Machine-learning estimates, not calculations

P-3m1 MgBe2N2(10-11) on Immm LiC(011); surrogate r²SCAN+rVV10; work of separation: 0.67 J/m²